Estimates, from a fitted model

# ML-estimated ionisation potential [electron volts]
Cs0.04K0.96Cl | 8.03
FBr | 8.08
Ti3N4 | 4.63
HgH5N2CCl3 | 7.10
Y6Ge2Te4S7 | 5.61
KRbPtC4N4Cl2 | 7.44
Ge2SO | 5.78
SrCuSeCl | 5.18
K0.25Cs0.75I (No. 221) | 6.09
Ag3Bi0.77Sb0.23Se3 | 5.27
Nd6WO12 (No. 148) | 5.94
ZrTe0.88S1.12 | 5.82
H8C2TeS2N4O2 | 6.87
GeH6CNCl3 | 7.31
AuIS | 5.74
K2PtI4 | 5.58
LiZr2KF11 | 10.43
BiInO0.1Te0.9 | 5.01
V12O29 | 9.02
Al2Cl4O9 | 7.68
Ho2CdAg2S5 | 6.27
K3Sb2I9 (No. 164) | 5.91
SbS16OF6 (No. 15) | 6.82
P4Sn3 | 5.11